Estimated by a model fitted to DFT

We ran estimated HSE06 on a nearest-neighbor pair of tin on the hafnium site and nitrogen at an oxygen site in monoclinic HfO2 and found that its equilibrium binding energy at the host's own trapped hole's level is 0.23 eV. We ran ML-estimated HSE06 on the N_Si-Ti_Si pair in 4H-SiC and found that its binding energy of the pair in charge state -1 is 0.68 eV.